At the ML-r²SCAN level, the (001) surface plane of Ca-Ni-Al compound CaNi2Al4 [#62] shows a work function of 3.57 eV.
At the ML-r2SCAN+rVV10 level, TaNi2(110) deposited on Ca2Pt3O8(0001) (remark: this method failed a lab check) shows a work of separation of 3.47 J/m².
According to ML-r2SCAN+rVV10, 2L-AgGe (remark: this method failed a lab check) has a work of separation of 0.403 J/m².
According to ML-r²SCAN, La2Ru2CP2 [#6] has a shear modulus of 55 GPa.
According to an ML model of a dielectric-dependent hybrid+SOC, the LaScO3–LaAl0.25Sc0.75O3 heterointerface (substrate: SrTiO3(001)) (remark: this method failed a lab check) has an electron barrier from the first layer into the second of 0.05 eV.
According to ML-HSE06+SOC, the MgS–Al0.625Ga0.375As0.875P0.125 heterointerface (substrate: ZnSe(001)) (remark: this method failed a lab check) has a hole barrier from the first layer into the second of -2.26 eV.
At the ML-r²SCAN level, the (100) surface plane of Al-Co-Cu-Rh compound Al6Co13Cu4Rh4 [#38] shows a work function of 4.74 eV.
At the ML-r2SCAN+rVV10 with HSE06 band edges level, the Tl(10-10)–monolayer HfSe2 interface (remark: this method failed a lab check) shows an electron barrier of 0.18 eV.
At the ML-r²SCAN level, a Rh2Si contact on ZnTe(001) shows an interface energy of 1.22 J/m².
At the ML-r²SCAN level, SrGeB2Te4S2 [#147] (at a temperature of 300 K) shows an isotopically pure lattice thermal conductivity of 0.89 W/(m K).
According to ML-r²SCAN, cesium neptunium vanadium oxide (Cs2NpV3O12) [#166] has an estimated band gap of 1.12 eV.
According to ML-r2SCAN+U, nickel vanadium oxide (NiV2O6) [#26] has an estimated band gap of 1.96 eV.
At the ML-r²SCAN level, Pr6Fe2Se6O5 [#166] shows a shear modulus of 39.7 GPa.
At the ML-r²SCAN level, potassium lithium molybdenum selenide (K4Li4Mo3Se7) [#225] shows a mean lattice thermal conductivity with one isotope of each element at 300 K by the Boltzmann equation in r2SCAN of 1.03 W/(m K).
According to ML-r2SCAN+rVV10, amorphous silicon aluminum lanthanum oxynitride (Al/(Si+Al+La) = 0.33, La/(Si+Al+La) = 0.15, N/(N+O) = 0.41) (remark: a learned potential made the glass) has a density of 3.61 g/cm³.
At the ML model of a dielectric-dependent hybrid+SOC level, the KTa0.5Nb0.5O3–BaSnO3 heterointerface (substrate: GdScO3(001)) (remark: this method failed a lab check) shows a hole barrier from the first layer into the second of 0.45 eV.